These calculated values have been blurred a little, so none is exact

At the approximate HSE06 level, Sn on Si's site next to Zn on Si's site in silicon (remark: at or just beyond a band edge in HSE06) shows a thermodynamic charge transition level (+1/0) from the valence band of -0.01 eV.

At the approximate HSE06 level, a single Sr atom replacing Zr paired with C substituting for O at nearest-neighbour distance in monoclinic ZrO2 shows a (-2/-4) level measured from the valence band maximum of 4.02 eV.

At the approximate HSE06 level, a Ga atom occupying an Al site paired with Ti in place of one Al atom in w-AlN shows a transition level for 0/-1 relative to the VBM of 4.06 eV.

According to approximate HSE06, a copper atom at an interstitial site beside sulfur at an oxygen site in monoclinic HfO2 (P21/c) (remark: a level of S_O–Cu_i may be missing) has a transition level above valence band (+4/+2) of 1.33 eV.

At the approximate HSE06 level, the Li_Ga-Mn_Ga complex in hexagonal GaN shows a -2/-3 level, VBM-referenced of 2.84 eV.

At the approximate HSE06 level, a nearest-neighbor pair of a Zn_Ga substitution and substitutional magnesium on the gallium sublattice in beta-Ga2O3 (remark: the host may rearrange around Mg_Ga–Zn_Ga(+1)) shows a transition level for +1/0 relative to the VBM of 0.47 eV.

According to approximate HSE06, Ga on Si's site next to Mg on Si's site in 4H-SiC has a position of the -2/-3 level above the VBM of 1.54 eV.

According to approximate HSE06, P on Si's site next to Ti on Hf's site in hafnon (HfSiO4) has a +1/0 level, VBM-referenced of 3.04 eV.

According to approximate HSE06, O substituting for N adjacent to the O-on-N substitution in h-BN (P63/mmc) has a transition level above valence band (+2/+1) of 3.11 eV.